Estimates, from a fitted model

For each compound: ML-estimated direct gap [eV]; ML-estimated volume per atom [Å³]; ML-estimated static dielectric constant; ML-estimated Young's modulus [GPa]; ML-estimated Debye temperature [K]
BiS₀.₅Se₀.₅I, 1.44, 31, 41.3, 29.8, 130
AgBiBr₂.₇₉I₃.₂₁Rb₂, 2.28, 39, 12.6, 20.5, 130
zirconium nitride fluoride (ZrNF), 3.60, 12.4, 18.8, 218, 510
Sn2RhI11, 1.14, 41, 8.3, 16.9, 110
BiNbO₃, 1.49, 14.2, 80, 133, 310
Ga₈MgTe₁₃, 1.29, 31, 12.4, 42.7, 200
Mn₂YbO₄, 1.62, 11.9, 15.4, 143, 410
TlMnLuSe₃, 1.82, 26, 18.2, 52, 170
Cd₀.₉Ga₀.₁S, 2.63, 24, 9.0, 50.0, 220
BiLiCs₂Cl₆, 4.42, 30, 12.7, 26.2, 170
Sn₀.₇₅Co₀.₂₅Se₂, 0.94, 25, 17.4, 48.6, 200
BiS₀.₇Se₀.₃I, 1.47, 31, 40.9, 30.6, 130
RbCsTe, 3.01, 49, 6.6, 13.4, 110
GaIn₅Al₄As₁₀, 1.53, 25, 12.7, 86, 290
Rb0.4K1.6WCl6, 1.76, 27, 6.3, 18.7, 160
Eu₂Se₇, 1.08, 26, 13.2, 44.6, 190